crystal  space group  theory  absolute value of the spin polarization at E_F [%]
Fe2Co5Ga  R-3m, No. 166  ML-r2SCAN meta-GGA  50.4